Calculated results with some random noise added

approximate r2SCAN gives Cr(i) in the +3 charge state in La2O3 (P-3m1) (hexagonal, unpaired electrons: 3) (remark: The lowest form's or the saddle's largest moves, in the smaller cell and then in HSE06, add up to over 0.8 Å, so HSE06's value is less sure) a migration energy (within the (0 0 1) plane) of 1.3 eV.